Predictions of a model fitted to DFT for materials that may not exist

monoclinic C₂₈H₂₄N₂O₂S (space group C2, #5) was studied in ML-r2SCAN+SOC, where its spin-orbit-induced spin splitting in the valence band equals 0.01 meV. Within ML-r2SCAN+SOC, aluminogermanate sodalite Na₄Al₃Ge₃O₁₂Br is found to have a spin-orbit-induced spin splitting in the valence band of 0.00 meV. triclinic Ba₆Ta₃Tl₃GeO₂₀ (space group P1, #1) was studied in ML-r2SCAN+SOC, where its spin-orbit-induced spin splitting in the valence band equals 1.17 meV. orthorhombic Li₂(NH₃BH₃)(BH₄)₂ (space group Pnma, #62) was studied in ML-r2SCAN+SOC, where its spin-orbit-induced spin splitting in the valence band equals 0.00 meV. Within ML-r2SCAN+SOC, CaSe2O6 (space group P21/c) is found to have a spin-orbit-induced spin splitting in the valence band of 0.00 meV. Within ML-r2SCAN+SOC, ZnGa2TeSe3 (space group P2/m) is found to have a spin-orbit-induced spin splitting in the valence band of 0.00 meV. triclinic C₁₂H₁₂Na₂O₁₄K₂ (space group P1̄, #2) was studied in ML-r2SCAN+SOC, where its spin-orbit-induced spin splitting in the valence band equals 0.00 meV. cubic WTeS₆ (space group Fm3̄m, #225) was studied in ML-r2SCAN+SOC, where its spin-orbit-induced spin splitting in the valence band equals 0.00 meV. Within ML-r2SCAN+SOC, cubic CsRb₃Sn₄I₁₂ (space group Im3̄, #204) is found to have a spin-orbit-induced spin splitting in the valence band of 0.00 meV. monoclinic ReSb₃I₂O₆F₂₄ (space group P2₁/m, #11) was studied in ML-r2SCAN+SOC, where its spin-orbit-induced spin splitting in the valence band equals 0.00 meV. Within ML-r2SCAN+SOC, triclinic C₈H₇Cl₂Te₃Se (space group P1̄, #2) is found to have a spin-orbit-induced spin splitting in the valence band of 0.00 meV. Mg2OsH6 (space group Fm-3m) was studied in ML-r2SCAN+SOC, where its spin-orbit-induced spin splitting in the valence band equals 0.00 meV. Within ML-r2SCAN+SOC, hexagonal Sr₂CdHg₃S₆ (space group P6₂22, #180) is found to have a spin-orbit-induced spin splitting in the valence band of 6.84 meV. rhombohedral Sr₃Ir(CN)₃ (space group R3, #146) was studied in ML-r2SCAN+SOC, where its spin-orbit-induced spin splitting in the valence band equals 9.03 meV. Within ML-r2SCAN+SOC, monoclinic Ca₃CCl₈ (space group C2, #5) is found to have a spin-orbit-induced spin splitting in the valence band of 1.19 meV. orthorhombic Bi₈TeSe₇I₈ (space group Pnma, #62) was studied in ML-r2SCAN+SOC, where its spin-orbit-induced spin splitting in the valence band equals 0.00 meV. Within ML-r2SCAN+SOC, monoclinic LaNb(PO₄)₂(SeO₄) (space group C2/m, #12) is found to have a spin-orbit-induced spin splitting in the valence band of 0.00 meV. cubic K₁₀YSn₁₂ (space group I4̄3m, #217) was studied in ML-r2SCAN+SOC, where its spin-orbit-induced spin splitting in the valence band equals 2.10 meV. Within ML-r2SCAN+SOC, triclinic Sb₁₅H₁₇Br₃OS (space group P1̄, #2) is found to have a spin-orbit-induced spin splitting in the valence band of 0.00 meV. Within ML-r2SCAN+SOC, rhombohedral CsLa₄TlSi₅RuO₂₀ (space group R3m, #160) is found to have a spin-orbit-induced spin splitting in the valence band of 1.33 meV. orthorhombic RbHfAg₂AsS₄ (space group Pmc2₁, #26) was studied in ML-r2SCAN+SOC, where its spin-orbit-induced spin splitting in the valence band equals 0.23 meV. Within ML-r2SCAN+SOC, triclinic Na₁₀Hf₃Ti₂F₃₀ (space group P1̄, #2) is found to have a spin-orbit-induced spin splitting in the valence band of 0.00 meV. Within ML-r2SCAN+SOC, monoclinic Si₁₂F₈N₂O₄Pt (space group P2₁/c, #14) is found to have a spin-orbit-induced spin splitting in the valence band of 0.00 meV. cubic Cs₂PdH₆ (space group Fm3̄m, #225) was studied in ML-r2SCAN+SOC, where its spin-orbit-induced spin splitting in the valence band equals 0.00 meV. Within ML-r2SCAN+SOC, triclinic C₁₈H₁₄BrN₃O₂S (space group P1̄, #2) is found to have a spin-orbit-induced spin splitting in the valence band of 0.00 meV. Within ML-r2SCAN+SOC, monoclinic C₅H₄BrNO₂ (space group P2₁/c, #14) is found to have a spin-orbit-induced spin splitting in the valence band of 0.00 meV. monoclinic Sr₃In₂P₄ (space group C2/c, #15) was studied in ML-r2SCAN+SOC, where its spin-orbit-induced spin splitting in the valence band equals 0.00 meV. trigonal MgMn₂P₂ (space group P3̄m1, #164) was studied in ML-r2SCAN+SOC, where its spin-orbit-induced spin splitting in the valence band equals 0.00 meV. Within ML-r2SCAN+SOC, triclinic C₁₂H₁₆GaNO₅W (space group P1̄, #2) is found to have a spin-orbit-induced spin splitting in the valence band of 0.00 meV. tetragonal CsKNiF₄ (space group I4mm, #107) was studied in ML-r2SCAN+SOC, where its spin-orbit-induced spin splitting in the valence band equals 0.32 meV. Within ML-r2SCAN+SOC, triclinic CrS₂Br₂ (space group P1̄, #2) is found to have a spin-orbit-induced spin splitting in the valence band of 0.00 meV. monoclinic Na₃ScSb₂Se₆ (space group C2/m, #12) was studied in ML-r2SCAN+SOC, where its spin-orbit-induced spin splitting in the valence band equals 0.00 meV.